Output of a DFT surrogate for real and hypothetical materials

Formula	Symmetry	Method	Result
NbH4BeF3	P21/c	ML-hybrid DFT (HSE06)	predicted band-gap energy (incl. SOC) 3.30 eV
IrLa2RhTi4	Amm2, No. 38	ML-DFT (r2SCAN)	density of states at the Fermi level 0.91 per eV per atom